Learned estimates of DFT results for possibly hypothetical materials (not simulated directly).

ML-r²SCAN+rVV10 with HSE06 band edges run on I-42d MgGeAs2(100) on I-42d CuInS2(110) finished: valence band offset Ev(film) − Ev(substrate) = 0.39 eV
ML-r²SCAN+rVV10 with HSE06 band edges run on SrCl2(111)/SiC2N4(110) finished: valence band offset Ev(film) − Ev(substrate) = -0.83 eV
ML-r²SCAN+rVV10 with HSE06 band edges run on C2/c Bi2Se3O10(11-1) on Fm-3m CaSe(100) finished: valence band offset Ev(film) − Ev(substrate) = -2.60 eV
ML-r²SCAN+rVV10 with HSE06 band edges run on As2Te3(001)/TiO2(110) [P42/mnm] finished: valence band offset Ev(film) − Ev(substrate) = 2.80 eV
ML-r²SCAN+rVV10 with HSE06 band edges run on R-3m RbLaSe2(0001) on I4/mmm XeF2(110) finished: valence band offset Ev(film) − Ev(substrate) = 2.99 eV
ML-r²SCAN+rVV10 with HSE06 band edges run on SrCaGe(001)/CuInSe2(110) finished: valence band offset Ev(film) − Ev(substrate) = 0.65 eV
ML-r²SCAN+rVV10 with HSE06 band edges run on LaYO3(100)/t-ZrO2(001) finished: valence band offset Ev(film) − Ev(substrate) = 0.60 eV
ML-r²SCAN+rVV10 with HSE06 band edges run on trigonal Si3N4(10-10)/cubic GeTe(100) finished: valence band offset Ev(film) − Ev(substrate) = -2.53 eV